These calculated values have been blurred a little, so none is exact

Within approximate HSE06, Asᵢ migration in GeO₂ (germanium dioxide) (No. 136) (rutile, charge state +3) is found to have a migration barrier (along [0 1 0]) of 1.79 eV.

V_O-Al_Zr in HfZrO₄ (HZO) (No. 7) (ordered alloy) was studied in approximate HSE06, where its transition level above valence band (-1/-3) equals 5.68 eV.

Migration of the As_P–V_P pair in GaP (gallium phosphide) (No. 216) (zinc-blende, charge state -1) was studied in approximate r2SCAN, where its migration barrier (in all three dimensions) equals 2.48 eV.

V_Si-B_Si in β-silicon carbide was studied in approximate HSE06 (remark: B_Si–v_Si(0) can rearrange into a lower defect; B_Si–v_Si can rearrange into a lower defect; v_Si can rearrange into a lower defect), where its binding energy (positive if they attract) (B_Si(0) + v_Si(0) → B_Si–v_Si(0)) equals 0.88 eV.

Within approximate HSE06, C on Ga's site next to a vacancy of Ga in wurtzite GaN (P63mc) is found to have a binding energy (positive if they attract) (C_Ga(+1) + v_Ga(0) → C_Ga–v_Ga(+1)) of 0.97 eV.

Hᵢ-B_Si in quartz (silica) (No. 154) was studied in approximate HSE06 (remark: B_Si–H_i(-2) is lower with its parts further apart; the host may rearrange around B_Si–H_i(-2)), where its transition level above valence band (0/-2) equals 6.22 eV.

Sc_Zr-Cl_O in monoclinic zirconia (No. 14) was studied in approximate HSE06, where its binding energy (positive if they attract) (Cl_O(+1) + Sc_Zr(-1) → Cl_O–Sc_Zr(0)) equals 0.63 eV.

Zn_Ga-Si_Ga in CuAu-type As₂GaIn (ordered alloy) was studied in approximate HSE06, where its binding energy (positive if they attract) (between neutral defects) equals 0.85 eV.

W on In's site in bixbyite In2O3 (Ia-3) was studied in approximate HSE06 (remark: at or just beyond a band edge in HSE06), where its transition level above valence band (+3/+2) equals 2.56 eV.

Within approximate HSE06, Zr_Sc-F_O in C-type scandium oxide is found to have a transition level above valence band (+1/0) of 4.66 eV.

Zr_Al-La_Al in alpha-alumina (No. 167) was studied in approximate HSE06, where its binding energy (positive if they attract) (La_Al(+2) + Zr_Al(+1) → La_Al–Zr_Al(+3)) equals -0.47 eV.

Within approximate HSE06, V_As-O_As in zinc-blende aluminum arsenide (No. 216) (remark: the host may rearrange around O_As–v_As(+2); O_As–v_As can rearrange into a lower defect; at or just beyond a band edge in HSE06) is found to have a transition level above valence band (+4/+2) of 0.06 eV.

Na on Ca's site next to a vacancy of Ca in CaF2 (Fm-3m) was studied in approximate HSE06 (remark: the host may rearrange around Na_Ca–v_Ca(-1)), where its transition level above valence band (-1/-2) equals 2.51 eV.

P_Si-P_Si in zinc-blende GeSi (ordered alloy) was studied in approximate HSE06 (remark: P_Si–P_Si can rearrange into a lower defect; P_Si(+1) can rearrange into a lower defect), where its binding energy (positive if they attract) (P_Si(+1) + P_Si(+1) + e⁻ → P_Si–P_Si(+1)) equals -0.06 eV.

Within approximate HSE06, Si_C-Si_C in C (carbon) (No. 227) is found to have a transition level above valence band (+1/0) of 0.32 eV.

Li_Ga-Be_Ga in monoclinic gallium oxide was studied in approximate HSE06, where its binding energy (positive if they attract) (Be_Ga(-1) + Li_Ga(-2) → Be_Ga–Li_Ga(-3)) equals -0.81 eV.

S on O's site next to interstitial N in monoclinic HfO2 (P21/c) was studied in approximate HSE06 (remark: S_O–N_i(+3) can rearrange into a lower defect; S_O–N_i can rearrange into a lower defect; N_i can rearrange into a lower defect; a level of S_O–N_i may be missing), where its binding energy (positive if they attract) (S_O(+2) + N_i(+1) → S_O–N_i(+3)) equals 0.73 eV.

Within approximate HSE06, Zr_La-Sr_La in hexagonal lanthanum oxide (No. 164) (remark: the host may rearrange around Sr_La–Zr_La(-1)) is found to have a transition level above valence band (0/-1) of 4.41 eV.

Within approximate HSE06, S on P's site next to a vacancy of P in zinc-blende InP (F-43m) (remark: the host may rearrange around S_P–v_P(0)) is found to have a binding energy (positive if they attract) (Fermi level at the conduction band's bottom) of 0.31 eV.

C on Si's site next to N on Si's site in diamond cubic Si (Fd-3m) was studied in approximate HSE06, where its transition level below conduction band (0/-1) equals 0.68 eV.

Ge_Y-F_O in bixbyite yttrium oxide was studied in approximate HSE06 (remark: some electrons of F_O–Ge_Y(-4) may be the host's own; the host may rearrange around F_O–Ge_Y(-4)), where its transition level above valence band (-2/-4) equals 6.1 eV.

Within approximate r2SCAN, Sc migration by the vacancy mechanism in ZnO (P63mc) (wurtzite, on Zn's site, paired with a vacancy of Zn, charge -1) is found to have a migration barrier (within the (0 0 1) plane) of 1.41 eV.

The Hᵢ defect in zinc-blende cadmium telluride (No. 216) was studied in approximate HSE06, where its transition level above valence band (+1/-1) equals 1.46 eV.

N_B-Al_B in hexagonal boron nitride was studied in approximate HSE06, where its transition level above valence band (+1/0) equals 2.6 eV.

Siᵢ migration in ZnTe (zinc telluride) (No. 216) (zinc-blende, charge state 0) was studied in approximate r2SCAN, where its migration barrier (in all three dimensions) equals 0.87 eV.

Within approximate HSE06, F_O-B_Be in bromellite (beryllium oxide) (remark: B_Be–F_O can rearrange into a lower defect) is found to have a binding energy (positive if they attract) (B_Be(+1) + F_O(+1) → B_Be–F_O(+2)) of -1.05 eV.

Zn on Ga's site next to a vacancy of In in InGaZnO4 (P2/m) (an ordered alloy) was studied in approximate HSE06 (remark: Zn_Ga–v_In(-4) can rearrange into a lower defect; Zn_Ga–v_In(-4) may not be converged; Zn_Ga–v_In can rearrange into a lower defect), where its binding energy (positive if they attract) (Zn_Ga(-1) + v_In(-3) → Zn_Ga–v_In(-4)) equals -0.85 eV.

Nb_Ti-Ga_Ti in rutile (titanium dioxide) was studied in approximate HSE06 (remark: sensitive to the host's soft mode), where its binding energy (positive if they attract) (between neutral defects) equals 2.88 eV.

N_O-La_Zr in ZrSiO₄ (zirconium silicate) (No. 141) was studied in approximate HSE06, where its transition level above valence band (-1/-2) equals 2.91 eV.

Ge on Al's site next to interstitial H in wurtzite AlN (P63mc) was studied in approximate HSE06, where its transition level above valence band (0/-2) equals 5.19 eV.

Within approximate HSE06, Snᵢ migration in BAs (boron arsenide) (No. 216) (zinc-blende, charge state 0) is found to have a migration barrier (in all three dimensions) of 2.87 eV.